Machine-learning estimates, not calculations

## TiGa3(001) [I4/mmm] deposited on Ir2P(100) [Fm-3m]
ML-estimated r2SCAN+rVV10 results
ideal work of separation: 6.3 J/m^2

## InP(110) [F-43m] deposited on K2SnCl6(100) [Fm-3m]
ML-estimated r2SCAN+rVV10 results
ideal work of separation: 0.27 J/m^2

## Pd2Ge(10-10) [P-62m] deposited on In(101) [I4/mmm]
ML-estimated r2SCAN+rVV10 results
ideal work of separation: 2.06 J/m^2

## NiAl(110) on SrSnO3(001) (orthorhombic perovskite structure)
ML-estimated r2SCAN+rVV10 results
remark: this method failed a lab check: a work of adhesion's change between two substrates
ideal work of separation: 2.07 J/m^2

## Ni3Sn4(20-1) [C2/m] deposited on Fe3Al2Si3(001) [P-1]
ML-estimated r2SCAN+rVV10 results
remark: this method failed a lab check: work of separation
ideal work of separation: 2.87 J/m^2

## WS2(0001) [P63/mmc] deposited on KO(111) [Cmce]
ML-estimated r2SCAN+rVV10 results
ideal work of separation: 0.3 J/m^2

## BaSe(100) [Fm-3m] deposited on SrSb2O6(10-12) [P-31m]
ML-estimated r2SCAN+rVV10 results
ideal work of separation: 0.75 J/m^2

## MgWO4(010) [P2/c] deposited on RbCl(110) [Fm-3m]
ML-estimated r2SCAN+rVV10 results
ideal work of separation: 0.39 J/m^2